Estimates from a network trained on simulations for real and hypothetical materials

crystal	method	remark	contact angle θ [deg]
La(111) coating on Al2O3(11−20) (corundum structure)	ML-r2SCAN+rVV10	this method failed a lab check	37
Ni(001) coating on CaTiO3(001) (orthorhombic perovskite type)	ML-r2SCAN+rVV10	this method failed a lab check	116
Cu(111) on ZnWO4(010) (wolframite structure)	ML-r2SCAN+rVV10	this method failed a lab check	123
AgMg(110) on Ni2Si(101) (Co2Si structure)	ML-r2SCAN+rVV10	this method failed a lab check	0
Au(001) coating on LaScO3(001) (orthorhombic perovskite type)	ML-r2SCAN+rVV10	this method failed a lab check	107
Au(001) coating on Y2SiO5(001) (X2 oxyorthosilicate type)	ML-r2SCAN+rVV10	this method failed a lab check	113
Fe(110) coating on N-terminated Ta2N(−12−11) (ε-Fe2N type)	ML-r2SCAN+rVV10	this method failed a lab check	70
Pd(001) coating on TiC(110) (rock salt type)	ML-r2SCAN+rVV10	this method failed a lab check	1
Re(0001) coating on NaTaO3(001) (orthorhombic perovskite type)	ML-r2SCAN+rVV10	this method failed a lab check	125
Al3Sc(111) on PdSi(011) (MnP structure)	ML-r2SCAN+rVV10	this method failed a lab check	54
Rh(001) coating on Ca-terminated CaTiO3(010) (orthorhombic perovskite type)	ML-r2SCAN+rVV10	this method failed a lab check	124
TiAl(101) coating on TiC(110) (rock salt type)	ML-r2SCAN+rVV10	this method failed a lab check	0